Estimates, from a fitted model

Columns: ML-estimated relative permittivity; ML-estimated band gap [eV]
Pnma CeHfPO6 13 3.68
NaSrB₅Cs₁₆O₁₇ 10 3.84
Eu10Zn3Sn7As18 18 0.55
CoSmSb₅O₁₀ 15 2.36
orthorhombic Ca₀.₈₁Sr₀.₁₉MnO₃ (#62) 37 1.47
Y₀.₉Lu₀.₁MnO₃ 18 1.29
Mg₂Y₃Si₂F₂₁ 5.7 10.73
Nb₂MgTb₄O₁₂ 24 3.96
BeCaLi₈SiC₂ 16 1.31
ZnAlSiO₅H 7.5 6.51
orthorhombic TaHfNdO₆ (#62) 31 4.19
Ba2EuNb0.8Re0.2O6 41 3.09
rhombohedral Mo₂BaCs₂S₈ (#166) 10 2.15
Na3Al3Cr3SiO17 7.9 2.46
I2KRb 5.0 5.71
triclinic Ag₂Se₄O₁₁ (#2) 9 3.01
Cs₂TeBr₄O₂ 5.8 2.47
NbSr₅P₃O₁₅ 10 4.32
Ca2Fe2Ru4O13 19 0.47
YH₆C₃O₉ 5.2 4.64
FeCeO₃ 28 1.72
Co₃Sm₃Sb₈Se₆S₁₅ 38 0.91
CuH₁₆I₂O₁₆ 5.6 3.23
SbO₂Cl 9 3.13
SrRb₂Te₂O₈ 12 3.27
Gd₂GeO₅ 13 5.49
Fe₃GdCa₄O₁₀ 20 2.27
Bi₂CoMnO₆ 29 1.29